Properties predicted by machine learning for materials that may not exist:

Rh(111)/monolayer SnSe₂ by ML-r2SCAN+rVV10 => unrelaxed separation energy per unit area 3.25 J/m2
WSi₂(110)/monolayer MoSSe (S side down) by ML-r2SCAN+rVV10 => unrelaxed separation energy per unit area 1.08 J/m2
WSi₂(110)/monolayer MoTe₂ by ML-r2SCAN+rVV10 => unrelaxed separation energy per unit area 0.99 J/m2
monolayer PbI2 on NbN(100) by ML-r2SCAN+rVV10 => unrelaxed separation energy per unit area 1.02 J/m2
Ir(110)/monolayer PtS₂ by ML-r2SCAN+rVV10 => unrelaxed separation energy per unit area 2.30 J/m2
monolayer PdS2 on NiSi2(111) by ML-r2SCAN+rVV10 => unrelaxed separation energy per unit area 1.06 J/m2
Co(0001)/monolayer MoS₂ by ML-r2SCAN+rVV10 => unrelaxed separation energy per unit area 1.32 J/m2
Zn(0001)/monolayer HfS₂ by ML-r2SCAN+rVV10 => unrelaxed separation energy per unit area 0.47 J/m2
monolayer WS2 on Ru(0001) by ML-r2SCAN+rVV10 => unrelaxed separation energy per unit area 1.48 J/m2
Pb(110)/monolayer GaTe by ML-r2SCAN+rVV10 => unrelaxed separation energy per unit area 0.32 J/m2
Nb(100)/monolayer PtS₂ by ML-r2SCAN+rVV10 => unrelaxed separation energy per unit area 6.28 J/m2
TiN(100)/monolayer PtSe₂ by ML-r2SCAN+rVV10 => unrelaxed separation energy per unit area 1.02 J/m2
Pd(111)/monolayer phosphorene by ML-r2SCAN+rVV10 => unrelaxed separation energy per unit area 2.81 J/m2
Ir(110)/monolayer InSe by ML-r2SCAN+rVV10 => unrelaxed separation energy per unit area 2.06 J/m2
Zr(0001)/monolayer α-In₂Se₃ (tetrahedral In down) by ML-r2SCAN+rVV10 => unrelaxed separation energy per unit area 5.83 J/m2
Ti₂CCl₂/monolayer WSSe (S side down) by ML-r2SCAN+rVV10 => unrelaxed separation energy per unit area 0.29 J/m2
monolayer ZrSe2 on Bi(0001) by ML-r2SCAN+rVV10 => unrelaxed separation energy per unit area 0.33 J/m2
Sn(101)/monolayer SnSe by ML-r2SCAN+rVV10 => unrelaxed separation energy per unit area 0.54 J/m2
Sn(101)/monolayer HfS₂ by ML-r2SCAN+rVV10 => unrelaxed separation energy per unit area 0.39 J/m2
Ir(100)/monolayer PbI₂ by ML-r2SCAN+rVV10 => unrelaxed separation energy per unit area 1.65 J/m2
TiSe₂/monolayer WSi₂N₄ by ML-r2SCAN+rVV10 => unrelaxed separation energy per unit area 0.29 J/m2
Cu₃Au(111)/monolayer h-BN by ML-r2SCAN+rVV10 => unrelaxed separation energy per unit area 0.41 J/m2
ZrC(100)/monolayer ZrSe₃ by ML-r2SCAN+rVV10 => unrelaxed separation energy per unit area 1.00 J/m2
Mo(110)/monolayer SnSe by ML-r2SCAN+rVV10 => unrelaxed separation energy per unit area 3.83 J/m2